Surrogate-model predictions

Within ML-estimated r2SCAN, Mn migration by the interstitial mechanism in Si2N2O [Cmc21] (orthorhombic, charge +1) is found to have a migration barrier of 0.33 eV.
Be on Si's site next to Be on Si's site in β-Si3N4 [P63/m] was studied in surrogate HSE06, where its Eb (Be_Si⁰ + Be_Si⁰ -> (Be_Si–Be_Si)⁰, positive if bound) equals 1.16 eV.
Within estimated HSE06, a vanadium interstitial defect neighboring substitutional As in Si (remark: shallow levels aren't counted) is found to have a (2+/+) defect level below the bottom of the conduction band of 0.6 eV.
Na substituting for Ga neighboring In substituting for Ga (Na_Ga–In_Ga) in monoclinic Ga₂O₃ was studied in estimated HSE06, where its Eb (Fermi level at the conduction band minimum, positive if bound) equals -0.01 eV.
Within estimated HSE06, a Li interstitial defect neighboring a C interstitial defect (Liᵢ–Cᵢ) in Ga1 N1 (remark: shallow levels aren't counted) is found to have a (+/0) defect level above the top of the valence band of 2.31 eV.
Migration of the Ni interstitial in bulk 2H-MoS₂ (singly positive) was studied in ML-r2SCAN, where its migration barrier equals 0.74 eV.
Within estimated HSE06, Si substituting for In neighboring K substituting for In (Si_In–K_In) in cubic In₂O₃ is found to have an Eb (Fermi level at the conduction band minimum, positive if bound) of 1.31 eV.
Within ML-HSE06, an O-site vacancy neighboring Be substituting for Zn (V_O–Be_Zn) in O1 Zn1 (remark: shallow levels aren't counted) is found to have a (2+/0) defect level above the top of the valence band of 2.05 eV.
Y substituting for Al neighboring Sr substituting for Al (Y_Al–Sr_Al) in Al1 N1 was studied in ML-HSE06, where its Eb (Fermi level in the middle of the gap, positive if bound) equals -0.04 eV.
In on Zr's site next to W on Zr's site in monoclinic ZrO2 [P21/c] was studied in ML-predicted HSE06, where its Eb (In_Zr⁰ + W_Zr²⁺ -> (In_Zr–W_Zr)²⁺, positive if bound) equals 0.25 eV.
Migration of the Ti interstitial in wurtzite BeO (singly positive) was studied in ML-estimated HSE06, where its migration barrier equals 1.46 eV.
A Ni interstitial defect neighboring Al substituting for Si (Niᵢ–Al_Si) in zincblende SiGe [F-43m, no. 216] (an ordered alloy) was studied in ML-predicted HSE06, where its Eb (Al_Si⁻ + Niᵢ⁰ -> (Al_Si–Niᵢ)⁻, positive if bound) equals 0.16 eV.
Within ML-estimated HSE06, Zn substituting for Ga neighboring Sr substituting for Ga (Zn_Ga–Sr_Ga) in Ga1 Sb1 is found to have an Eb (neutral pair from neutral constituents, positive if bound) of 0.07 eV.
Ge substituting for Si neighboring Ca substituting for Si (Ge_Si–Ca_Si) in alpha-quartz SiO₂ [P3₂21, no. 154] was studied in ML-predicted HSE06 (remark: shallow levels aren't counted), where its (+/0) defect level above the top of the valence band equals 1.19 eV.
Fe substituting for Hf neighboring C substituting for O (Fe_Hf–C_O) in monoclinic HfO₂ was studied in ML-predicted HSE06 (remark: shallow levels aren't counted), where its (0/−) defect level above the top of the valence band equals 3.73 eV.
Within ML-HSE06, a F interstitial defect neighboring C substituting for La (Fᵢ–C_La) in hexagonal La₂O₃ [P-3m1, no. 164] is found to have an Eb (neutral pair from neutral constituents, positive if bound) of 4.62 eV.